compound  space group  method  elastic anisotropy (universal index)
YAs2  P63/mmc  ML-r2SCAN  0.51
Pt8V  I4/mmm  ML-r2SCAN  0.258
ReTeSCl4  I-4  ML-r2SCAN+rVV10  0.59
Ru5MnV6  Immm  ML-r2SCAN  0.076
Cu2AgFTe2  P-1  ML-r2SCAN+rVV10  3.0
Ca3Ag2Ga  P-3m1  ML-r2SCAN  0.34
Sc2CdSb4  P-4m2  ML-r2SCAN+rVV10  0.75
Sn3Te5Rh4  F222  ML-r2SCAN  0.277
ordered NiMg2.5Zn2.5  Pmmm  ML-r2SCAN  0.82
MnEuO4  P21/c  ML-r2SCAN+U  0.73
GaZn7Pt4  P-1  ML-r2SCAN  0.88
Ir12Sn6Ga2Sr5Ba15  I213  ML-r2SCAN  0.247